Estimated by a model fitted to DFT

wurtzite GaN, As–F complex (As_Ga–F_N) / ML-estimated HSE06 (remark: shallow levels aren't counted) / (4+/2+) charge transition level above the VBM: 0.68 eV
m-HfO2, Be–Ni complex (Be_Hf–Ni_i) / estimated HSE06 (remark: shallow levels aren't counted) / (2+/+) charge transition level above the VBM: 0.74 eV